Predictions of a model fitted to DFT for real and hypothetical materials (not simulated directly):

AgLaO2 in Pna21 was studied in ML-r2SCAN, where its static k value equals 13.3. the Ti₃Pt–c-BN(001) interface was studied in ML-r²SCAN with HSE06 band edges (remark: this method failed a lab check), where its Schottky barrier height for electrons equals 3.31 eV.